A machine-learned model estimated all of the following values to approximate the stated functional; they are not calculations or measurements. Some random noise has been added.

For the best-site segregation energy for the C-on-Si substitution where Ta2B meets Si(110) (remark: an idealized interface), the ML-predicted r2SCAN value is -0.71 eV.
In the ML-predicted r2SCAN description of a substitutional S atom at the interface that Si(001) forms with Sb (remark: an idealized interface), the best-site segregation energy (interface minus semiconductor interior) is about -1.8 eV.
The ML-predicted r2SCAN prediction for the segregation energy (final minus initial energy as the dopant leaves the semiconductor interior for the best interface site) of the Ti interstitial at an interface site in the NbGe2 (CrSi2 type)/SiGe(110) stack (remark: an idealized interface) is about -2.6 eV.
Within ML-predicted r2SCAN, the segregation energy per atom (most stable interface position minus a position inside the semiconductor) for the Ta_i defect at the interface of Zr5Pb3 on Si(001) (remark: an idealized interface) comes to -2.2 eV.
